Estimated by a model fitted to DFT

Task: estimate the estimated r2SCAN+rVV10 result for Ru(0001) on PbF2(110) (fluorite structure) (remark: this method failed a lab check: a work of adhesion's change between two substrates).
Answer: separation work 0.93 J m⁻²

Task: estimate the estimated r2SCAN+rVV10 result for Y5Ge3(10-10) (P63/mcm)/Fe3Al2Si4(001) (Cmcm).
Answer: ideal work of separation (W_sep) 3.04 J m⁻²